ML-r2SCAN gives tetragonal AlCu4V5 [P4/mmm, no. 123] a plasmonic quality factor −ε1/ε2 at 633 nm of 0.0.